Values estimated by a neural network for known or invented materials (not simulated directly):

Compound  Space group  Theory  Remark  Result
Si0.25Ge0.75/Cd0.625Mg0.375S on Si0.5Ge0.5(001)  -  ML-HSE06 with spin–orbit coupling  this method failed a lab check  hole barrier from the first layer into the second 2.05 eV
Al<sub>x</sub>Ga<sub>1−x</sub>As (x = 0.75)/Al<sub>x</sub>Ga<sub>1−x</sub>As (x = 0.0625) (substrate: AlAs<sub>0.5625</sub>Sb<sub>0.4375</sub>(001))  -  ML-HSE06 with spin–orbit coupling  this method failed a lab check  electron barrier from the first layer into the second -0.40 eV
vanadium nickel phosphide (V<sub>2</sub>Ni<sub>6</sub>P<sub>7</sub>)  No. 38  ML-r2SCAN  -  estimated band gap 0.00 eV
YTa3O9  P21/m  ML-r2SCAN and HSE06  -  electronic permittivity 4.51